Machine-learning estimates, not calculations

baddeleyite-type HfO2, substitutional S impurity at the O site complexed with a substitutional Fe impurity at the Hf site by surrogate HSE06 (remark: shallow levels aren't counted) -> ε(4+/3+) − E_v 1.16 eV
4H-SiC (P6_3mc, No. 186), vanadium at an interstitial site complexed with a substitutional Ge impurity at the Si site by ML-predicted HSE06 -> E_b (energy released on pairing) for Ge_Si⁰ + vanadium_i⁻ ⇌ (Ge_Si-vanadium_i)⁻ 0 eV
wurtzite AlN (P63mc), Cl on N's site next to interstitial H by ML-HSE06 (remark: shallow levels aren't counted) -> ε(3+/+) − E_v 1.94 eV
α-quartz SiO2 (P3221), As on Si's site next to interstitial Cr by ML-HSE06 -> E_b (energy released on pairing) for n-type limit, E_F = E_c 0.72 eV
magnesium oxide MgO (Fm-3m, No. 225), H at an interstitial site complexed with a substitutional Te impurity at the O site by ML-HSE06 (remark: shallow levels aren't counted) -> ε(3+/2+) − E_v 0.91 eV
zinc-blende GaP (F-43m), As on Ga's site next to interstitial Ga by ML-predicted HSE06 -> E_b (energy released on pairing) for As_Ga⁺ + Ga_i⁺ ⇌ (As_Ga-Ga_i)²⁺ 0.38 eV
tetragonal SrTiO3 (I4/mcm), Cd on Ti's site next to Ge on Ti's site by estimated HSE06 (remark: shallow levels aren't counted) -> ε(+/0) − E_v 0.45 eV
θ-Al2O3, substitutional Sc impurity at the Al site complexed with a substitutional Li impurity at the Al site by ML-predicted HSE06 -> E_b (energy released on pairing) for n-type limit, E_F = E_c 0.13 eV
zinc-blende InP (F-43m), P on In's site next to W on In's site by ML-HSE06 -> E_b (energy released on pairing) for neutral pair from neutral constituents 0.64 eV
rutile TiO2 (P42/mnm), Al on Ti's site next to La on Ti's site by surrogate HSE06 -> E_b (energy released on pairing) for Al_Ti⁻ + La_Ti⁺ ⇌ (Al_Ti-La_Ti)⁰ 0.8 eV
indium gallium zinc oxide InGaZnO4 (P2/m, No. 10), Ga-on-Zn antisite defect complexed with a substitutional B impurity at the Ga site, an ordered alloy by ML-HSE06 -> E_b (energy released on pairing) for neutral pair from neutral constituents 0.14 eV
hexagonal BN, substitutional Mo impurity at the B site complexed with a substitutional Br impurity at the N site by ML-HSE06 (remark: shallow levels aren't counted) -> ε(4+/3+) − E_v 0.22 eV
molybdenum sulfide MoS2 (P6_3/mmc, No. 194), Te interstitial migration, bulk 2H, 2+ charge state by ML-r2SCAN -> migration barrier 1.11 eV
C (Fd-3m, No. 227), C-vacancy-assisted migration of C-site I, diamond-cubic, 1+ charge state by estimated HSE06 -> migration barrier 10.49 eV
zinc-blende GaAs, substitutional Re impurity at the Ga site complexed with a substitutional I impurity at the As site by ML-predicted HSE06 -> E_b (energy released on pairing) for neutral pair from neutral constituents 1.1 eV
zinc-blende ZnS, substitutional Sn impurity at the Zn site complexed with a substitutional Mg impurity at the Zn site by ML-estimated HSE06 (remark: shallow levels aren't counted) -> ε(0/2−) − E_v 3.36 eV